Surrogate-model predictions

GaAs, interstitial W [0], zinc-blende
functional: ML-HSE06
migration barrier: 1.45 eV

polar orthorhombic HfO2 (Pca21), W_Hf-V_O complex
functional: ML-HSE06
remark: shallow levels aren't counted
transition level above valence band (+1/0): 3.77 eV